Machine-learning estimates, not calculations

Q: What does ML-predicted r2SCAN+rVV10 give for WTe2(001) [Pmn21] covered by PtCoO2(01-12) [R-3m]?
A: The ideal work of separation is 0.7 J m⁻².

Q: What does ML-predicted r2SCAN+rVV10 give for SnF3(100) [Fm-3m] covered by LuS(100) [Fm-3m] (remark: this method failed a lab check: work of separation)?
A: The ideal work of separation is 2.42 J m⁻².

Task: estimate the ML-predicted r2SCAN+rVV10 result for TaN(11-20) [P-6m2] covered by Nb5Si3(110) [I4/mcm].
Answer: ideal work of separation 3.69 J m⁻²

Task: estimate the ML-predicted r2SCAN+rVV10 result for P-6m2 WC(10-10) on Fm-3m Li3Sb(100) (remark: this method failed a lab check: work of separation).
Answer: ideal work of separation 1.27 J m⁻²

Task: estimate the ML-predicted r2SCAN+rVV10 result for CoPt(001) [P4/mmm] covered by Y4C5(110) [Pbam].
Answer: ideal work of separation 3.07 J m⁻²

Q: What does ML-predicted r2SCAN+rVV10 give for V(111) [Im-3m] covered by NiSb(10-11) [P63/mmc]?
A: The ideal work of separation is 4.14 J m⁻².

Task: estimate the ML-predicted r2SCAN+rVV10 result for P63/mmc Hf(10-11) on P63/mmc WSe2(0001) (remark: this method failed a lab check: work of separation).
Answer: ideal work of separation 1.6 J m⁻²

Q: What does ML-predicted r2SCAN+rVV10 give for AgCl(110) [Fm-3m] covered by NbAs2(001) [C2/m] (remark: this method failed a lab check: work of separation)?
A: The ideal work of separation is 1.47 J m⁻².